1. NaPbTaO4 (space group Cmcm, orthorhombic): ML-DFT (r2SCAN) E_ZPE 53.8 meV per atom
2. SrCu2S2 (space group Pnma): ML-DFT (r2SCAN) E_ZPE 30.0 meV per atom
3. KInO2 (space group P6_3/mmc, hexagonal): ML-DFT (r2SCAN) E_ZPE 50.9 meV per atom
4. NiCr5S8 (space group P2/m): ML-DFT (r2SCAN) E_ZPE 44.8 meV per atom